Estimates, from a fitted model

For each compound: ML-estimated Debye temperature θ_D [K]; ML-estimated enthalpy of formation [eV/atom]
ZnTiV2O2 490 -1.75
Y8CoSb6As3P 276 -1.18
Te2Co12As7 330 -0.26
platinum(II) bromide 123 -0.32
CaSeSi3 392 -0.65
NdFe2Si2 416 -0.58
KAl9Pt2 372 -0.50
Ti3Hf2Li3O2 404 -1.23